# Machine-learning estimates for known or invented materials

Formula; Functional; Remark; Work per unit area to separate the interface into two free surfaces [J/m^2]
orthorhombic RuAl2(111)/orthorhombic Ca2Ge(100) stack, fit 3; ML-r2SCAN+rVV10; this method failed a lab check; 1.75
rhombohedral CuInO2(01-12)/rhombohedral CrGeTe3(0001) stack; ML-r2SCAN+rVV10; this method failed a lab check; 0.47